Properties predicted by machine learning

ML-r²SCAN+rVV10 gives K2I2Br5 in P1, triclinic an E_coh of 2.25 eV/atom. ML-r²SCAN+rVV10 gives Zn21K2Se22 in P-4m2, tetragonal an E_coh of 2.97 eV/atom. ML-r2SCAN meta-GGA predicts that Tl3NO4 in P63, hexagonal has an E_coh of 3.48 eV/atom. ML-r2SCAN meta-GGA predicts that Rh3H2 in Immm, orthorhombic has an E_coh of 4.21 eV/atom. ML-r2SCAN meta-GGA gives La6NiAu2N in P21/c an E_coh of 4.74 eV/atom. ML-r2SCAN meta-GGA predicts that Fe2Sr3As4O11 in P4/mmm, tetragonal has an E_coh of 4.81 eV/atom. ML-r2SCAN meta-GGA predicts that In3Ir2Ba2Te in Cm, monoclinic has an E_coh of 4.10 eV/atom. ML-r²SCAN+rVV10 predicts that Bi2La4SbN in P2/m, monoclinic has an E_coh of 5.06 eV/atom. ML-r²SCAN+rVV10 gives C7F6CuN4 in I23, cubic an E_coh of 5.15 eV/atom. ML-r2SCAN meta-GGA gives ZnNi15Cr4 in P4/mmm, tetragonal an E_coh of 4.29 eV/atom. ML-r2SCAN meta-GGA gives Rb2NbO3F in I4mm an E_coh of 5.22 eV/atom. ML-r2SCAN meta-GGA predicts that Rh3MnZn2 in P4/mmm, tetragonal has an E_coh of 4.16 eV/atom. ML-r2SCAN meta-GGA gives MgCdHf2P4 in I-4 an E_coh of 4.40 eV/atom. ML-r2SCAN meta-GGA gives Sb2NbMn in P4/mmm an E_coh of 3.80 eV/atom. ML-r2SCAN meta-GGA gives La3CaLi4O12 in P63/m, hexagonal an E_coh of 5.10 eV/atom. ML-r²SCAN+rVV10 gives Ge2CN4 in P63/m, hexagonal an E_coh of 5.10 eV/atom. ML-r2SCAN meta-GGA gives GaFe8Si2MoIr4 in P-4m2 an E_coh of 5.50 eV/atom. ML-r2SCAN meta-GGA gives Ga4Pd2Co3 in C2/m, monoclinic an E_coh of 4.03 eV/atom. ML-r²SCAN+rVV10 gives TiN2O7 in Pc, monoclinic an E_coh of 4.60 eV/atom. ML-r2SCAN meta-GGA gives Ga4NiMn3 in P4/mmm, tetragonal an E_coh of 3.47 eV/atom. ML-r²SCAN+rVV10 gives Fr4H3Pd5Br21 in I4/mcm an E_coh of 2.72 eV/atom. ML-r²SCAN+rVV10 gives Zn11Ba2 in Pm-3, cubic an E_coh of 1.90 eV/atom. ML-r2SCAN meta-GGA gives SnFe2B in P-6m2, hexagonal an E_coh of 4.55 eV/atom. ML-r2SCAN meta-GGA predicts that AlSb in P63/mmc, hexagonal has an E_coh of 2.98 eV/atom.